Learned estimates of DFT results for known or invented materials (not first-principles results):

According to ML-r2SCAN+rVV10, amorphous Zn44Ge29Ba23Sn4 oxide (remark: a learned potential made the glass) has a Young's modulus of 63 GPa.